ML estimates for known or invented materials (not first-principles results)

At the ML-r2SCAN+rVV10 level, RbScS2 [R-3m] shows an elastic tensor component C11 of 103 GPa.